Provenance: each value below was estimated by a machine-learned model emulating the named method, and none was calculated or measured. Some random noise has been added.

Here the association energy (energy released on pairing, with all species neutral) for the 1NN complex of P on the Ti sublattice with an extra F atom between lattice sites in TiO2 (I41/amd) is given by ML-estimated HSE06 as about 3.08 eV.
Going by ML-estimated HSE06, the neutral-interstitial binding energy for an extra Nb atom between lattice sites added to the Zn3V complex in Ge (Fd-3m) should be about 2.2 eV.
What does ML-estimated r2SCAN give for the relaxed interfacial work of separation of the interface between Au(001) and MgO(001) (rock salt structure) containing S at a coverage of 1/2 ML (remark: not checked against measurements)? about 0.2 J/m².
Property: relaxed work of separation (impurity left on the energetically preferred surface); system: rhombohedral trifluoride-type AlF3(10-10) coated with Rh(001), with 5.0 atoms of Zr per square nanometre at the boundary (remark: not checked against measurements); ML-estimated r2SCAN value: 1.0 J/m2.
The pair dissociation energy (energy needed to split the neutral pair into isolated neutral defects) for the nearest-neighbour pair of the Sb-on-Si substitution and a single Ru atom replacing Si in Si, according to ML-estimated HSE06, is about 1.3 eV.
The binding energy (drop in energy from two distant neutral defects to one neutral pair) obtained with ML-estimated HSE06 for Zr at a site normally held by Ga immediately neighbouring the Bi-on-P substitution in GaP is about 0.51 eV.
ML-estimated HSE06 predicts the pair dissociation energy (energy needed to split the neutral pair into isolated neutral defects) for the nearest-neighbour configuration of the As-on-Zn substitution and interstitial Ag in crystalline InGaZnO4, with Ga and Zn ordered in rows to be 1.1 eV.
The binding energy obtained with ML-estimated HSE06 for a defect pair in Ge (Fd-3m) with Ag at a site normally held by Ge next to interstitial C (remark: all defects neutral) is 1.6 eV.
Turning to one Br atom in place of a host As atom adjacent to N at a site normally held by As in zinc-blende BAs, the ML-estimated HSE06 neutral binding energy (referenced to the two isolated neutral defects, positive if pairing is favoured) amounts to 1.6 eV.
We consider the 1NN complex of N on the S sublattice with a single H atom replacing S in monolayer MoS2, for which the ML-estimated HSE06 pair binding strength (energy by which the neutral pair lies below its separate neutral constituents) is about 0.91 eV.
The work of separation (relaxed separated slabs minus the joined interface, per unit area, with the impurity on its preferred side) obtained with ML-estimated r2SCAN for the Ag(001)/ζ-Fe2N-type Mo2C(111) stack with S impurities at 7.1e14 cm⁻² between the layers (remark: not checked against measurements) is 0.6 J/m².
Method: ML-estimated r2SCAN; property: bulk-to-interface transfer energy (dopant energy at the best interface site minus that in the semiconductor); structure: an interface between V3Ir and Si(001) containing substitutional Al on the Si site (remark: an idealized interface); value: -1.9 eV.
The ML-estimated HSE06 number for the pair binding energy of the nearest-neighbour pair of the O interstitial and an interstitial Nb atom in wurtzite AlN (remark: all defects neutral) is 5.3 eV.
As for an interstitial Ta atom where Bi (arsenic type) meets Ge(001) (remark: an idealized interface), the interface segregation energy with ML-estimated r2SCAN comes out at -0.75 eV.
Based on ML-estimated HSE06, the pair binding energy (energy of the isolated neutral defects minus that of the neutral pair) for the first-neighbour pair formed by an extra Mn atom between lattice sites and Ta at a site normally held by Ge in germanium is estimated at about 1.66 eV.
If ML-estimated HSE06 is used for the O_Ge substitutional defect in the first coordination shell of substitutional Mg in germanium, the resulting neutral complex binding energy is 2.6 eV.
